the Gd2Zr2O7 pyrochlore(100) surface was studied in an ML model of the study of adsorption in HSE06 (starting from r2SCAN+rVV10's structures), where its oxygen adsorption energy calculated with the HSE06 hybrid functional equals 1.39 eV.

Within an ML model of the study of adsorption in HSE06+D4 (starting from r2SCAN's structures), the monoclinic VCu(001) surface (No. 8) is found to have an energy change on fluorine adsorption using the HSE06 hybrid functional with Grimme's D4 dispersion of -0.77 eV.

the orthorhombic Sc4Ta2Ga9Ru18N18(061) surface (No. 63) was studied in an ML model of the study of adsorption in HSE06 (starting from r2SCAN's structures), where its chlorine adsorption energy calculated with the HSE06 hybrid functional equals -1.68 eV.

the tetragonal Co2VSi(112) surface (No. 139) was studied in ML-r²SCAN, where its E_ads of NH3 (r2SCAN) equals -1.17 eV.